Surrogate-model predictions

* C49 ZrSi<sub>2</sub>(001)/antifluorite Rh<sub>2</sub>P(110) interface: ML-r2SCAN+rVV10 work of separation 3.46 J/m²
* tetragonal Sr<sub>2</sub>ZnN<sub>2</sub>(001)/cubic MnSe(100) interface: ML-r2SCAN+rVV10 work of separation 1.36 J/m²
* cubic HfW<sub>2</sub>(100)/tetragonal NbPd<sub>3</sub>(001) interface: ML-r2SCAN+rVV10 work of separation 5.39 J/m²
* tetragonal Zr<sub>3</sub>Te(110)/tetragonal InGaAs<sub>2</sub>(001) [zincblende (100)] interface: ML-r2SCAN+rVV10 (remark: this method failed a lab check: work of separation) work of separation 3.33 J/m²
* rhombohedral Sr<sub>2</sub>NBr(0001)/orthorhombic BaPdS<sub>2</sub>(010) interface: ML-r2SCAN+rVV10 work of separation 0.33 J/m²
* cubic ZrRu(110)/tetragonal YSi<sub>2</sub>(103) interface: ML-r2SCAN+rVV10 work of separation 3.08 J/m²
* cubic LaRh<sub>2</sub>(100)/β′-TaRu(110) interface: ML-r2SCAN+rVV10 work of separation 4.21 J/m²
* Ti(0001)/HfSi<sub>2</sub>(111) (C49 type): ML-r2SCAN+rVV10 (remark: this method has passed no lab check, and failed one on pairs that react) work of separation 4.35 J/m²
* P42/mnm MoO2(100) on Im-3m Li(111): ML-r2SCAN+rVV10 work of separation 2.24 J/m²
* cubic TaIr<sub>3</sub>(100)/hexagonal Cr<sub>2</sub>AlC(0001) interface: ML-r2SCAN+rVV10 work of separation 5.89 J/m²
* Fm-3m Al(100) on Pnma Ni2Si(100): ML-r2SCAN+rVV10 work of separation 3.58 J/m²
* cubic ThN(100)/scheelite CaWO<sub>4</sub>(101) interface: ML-r2SCAN+rVV10 (remark: this method failed a lab check: work of separation) work of separation 1.15 J/m²
* Fm-3m YSe(100) on P63/mmc Zr2InN(0001): ML-r2SCAN+rVV10 work of separation 1.86 J/m²
* tetragonal TaO<sub>2</sub>(101)/tetragonal Ti<sub>3</sub>Ge(101) interface: ML-r2SCAN+rVV10 work of separation 3.08 J/m²
* hexagonal YGa<sub>2</sub>(11-20)/tetragonal Mo<sub>5</sub>Ge<sub>3</sub>(100) interface: ML-r2SCAN+rVV10 work of separation 2.18 J/m²
* hexagonal WC(11-20)/rhombohedral ZnPdF<sub>6</sub>(0001) interface: ML-r2SCAN+rVV10 (remark: this method failed a lab check: work of separation) work of separation 4.79 J/m²
* orthorhombic Cu<sub>2</sub>GeTe<sub>3</sub>(010)/cubic ScF<sub>3</sub>(100) interface: ML-r2SCAN+rVV10 (remark: this method failed a lab check: work of separation) work of separation 0.47 J/m²
* orthorhombic Y<sub>4</sub>C<sub>5</sub>(100)/hexagonal WC(10-10) interface: ML-r2SCAN+rVV10 work of separation 2.27 J/m²
* η′-Cu<sub>6</sub>Sn<sub>5</sub>(110)/tetragonal TiAl(001) interface: ML-r2SCAN+rVV10 work of separation 3.89 J/m²
* WC-type MoP(0001)/hexagonal MoS<sub>2</sub>(0001) interface: ML-r2SCAN+rVV10 (remark: this method failed a lab check: work of separation) work of separation 2.43 J/m²
* Pm-3m LiTl(100) on Im-3m Nb(111): ML-r2SCAN+rVV10 work of separation 2.31 J/m²
* tetragonal MnGa(001)/orthorhombic Ag<sub>3</sub>Sn(001) interface: ML-r2SCAN+rVV10 work of separation 2.45 J/m²
* cubic YH<sub>2</sub>(110)/cubic Nb<sub>3</sub>Pt(110) interface: ML-r2SCAN+rVV10 work of separation 2.72 J/m²
* bcc Li(110)/hexagonal SrCuAs(10-10) interface: ML-r2SCAN+rVV10 (remark: this method failed a lab check: work of separation) work of separation 1.09 J/m²